A fitted model's guesses for known or invented materials

Calculations on the (011) surface of SnMoO4F2 [P-1] with ML-r2SCAN+rVV10 yield a γ$_{surf}$ of 0.5 J m⁻². With ML-r2SCAN meta-GGA, we obtain for CaPbTe$_{2}$(10$\bar{1}$4) [#166] a γ$_{surf}$ of 0.3 J m⁻². Calculations on NbNiB(010) [#63] with ML-r2SCAN meta-GGA yield a γ$_{surf}$ of 2.9 J m⁻². Calculations on CsCl$_{4}$F(111) [#2] with ML-r2SCAN meta-GGA yield a γ$_{surf}$ of 0.1 J m⁻². Calculations on LaSm$_{5}$Ti$_{3}$MoO$_{18}$(1$\bar{1}$3) [#1] with ML-r2SCAN meta-GGA yield a γ$_{surf}$ of 1.1 J m⁻². Calculations on the (001) surface of SiO(SO4) [C2/c] with ML-r2SCAN meta-GGA yield a γ$_{surf}$ of 0.8 J m⁻². Calculations on the (112) surface of SnCu7In8Te16 [I-4] with ML-r2SCAN meta-GGA yield a γ$_{surf}$ of 0.3 J m⁻². Calculations on Zn$_{4}$Si$_{5}$B$_{6}$Te$_{15}$(010) [#35] with ML-r2SCAN+rVV10 yield a γ$_{surf}$ of 0.4 J m⁻².